The following values are all machine-learning estimates of the named functional's results, rather than calculations or measurements. Some random noise has been added.

In this work, the association energy (energy released on pairing) for neutral pair from neutral constituents for the As$_\text{Ti}$-Va$_\text{Ti}$ complex in rutile (TiO$_2$) at the estimated HSE06 level is about 3.4 eV.
Result for interstitial Au bound to a monovacancy with four B substituted in its first shell in α-germanium (remark: all defects neutral), estimated HSE06 level, interstitial trapping energy: about 4.2 eV.
In the case of an overlayer of Pb(111) on Ta-terminated Ta2AlC(0001) (211 MAX type) with 6.8 H atoms per square nanometre at the buried interface (remark: this method has passed no lab check, and failed one on pairs that react), the relaxed work of separation from estimated r2SCAN+rVV10 is 1.51 J/m2.
In estimated HSE06, the pairing energy (positive means attraction) for neutral pair from neutral constituents associated with a copper interstitial neighboring sulfur on the oxygen site in cuprite (Cu$_2$O) is 0.44 eV.
The short answer is that the estimated HSE06 neutral-pair binding energy (positive when the pair is more stable than its separate neutral parts) for Mn occupying one Mo site next to the S adatom in ML MoSe2 is 0.8 eV.
At the estimated HSE06 level, the pair binding energy for neutral defects (positive means attraction) for a pair made of a vanadium-for-aluminum substitution and an interstitial platinum atom in corundum (Al2O3) is 2.26 eV.
The estimated HSE06 prediction for the binding energy (positive if they attract) (between neutral defects) of a defect pair of Fe in an interstitial position and Ba on the Be site in wurtzite BeO (P6$_3$mc, No. 186) is about 0.8 eV.
Modelling a defect pair of a nitrogen atom occupying a germanium lattice site and a tantalum atom occupying a germanium lattice site (N_Ge–Ta_Ge) in zinc blende SiGe (an ordered alloy) with estimated HSE06, one finds that the binding energy (positive if they attract) (between neutral defects) is 1.0 eV.
